Estimates, from a fitted model

# ML-estimated highest zone-centre phonon frequency [cm⁻¹]; ML-estimated formation enthalpy [eV/atom]; ML-estimated Debye temperature [K]; ML-estimated average atomic volume [Å³]; ML-estimated thermal conductivity [W/(m K)]
PAuS 536 -0.16 190 20.4 2.89
CsIn₅Se₈ (space group C2/m, No. 12) 251 -0.78 160 29.7 0.85
Bi₂AlCoO₆ 755 -1.8 330 12.45 2.15
Cs₂Cr₂Te (space group P-3m1, No. 164) 259 -0.49 140 35.6 1.62
potassium pentafluorodistannate(II) (KSn₂F₅) 466 -2.5 220 18.39 0.98
Li₂S₂O₅ 1081 -1.8 330 13.57 2.59
Lu₃Fe₃HgO₁₀ 687 -2.6 380 12.03 3.75
Mn₀.₉₈Mg₀.₀₂Bi₂S₄ 305 -0.54 190 24.0 1.00
NaTaSiBiSb 416 -0.27 200 24.0 1.72
Ca₂GdNbO₆ 761 -3.4 480 13.21 1.97
V4SiS8 526 -1.1 400 17.25 2.15
K₂SnPtBr₆ 233 -1.2 130 32.0 0.496
Mn2N2O5 1292 -1.0 320 12.17 2.32
NaSb2Tb 184 -0.9 210 27.3 12.1
IrPS₄ 603 -0.40 240 21.0 11.7
Ga2Hg3O6 751 -1.2 220 13.88 2.94